Estimates from a network trained on simulations for possibly hypothetical materials:

[ML-r2SCAN+rVV10] C15H13NO5S (space group P-1): predicted lowest direct energy gap with spin–orbit effects = 2.46 eV